1. triclinic Ca3In2Cu2SnBr14 (#2): ML-r2SCAN+rVV10 n-type DOS effective mass 1.99 m_0
2. tetragonal hafnium zirconium tantalum silicide HfZrTa2Si2 (#107): ML-r²SCAN average speed of sound 3.04 km/s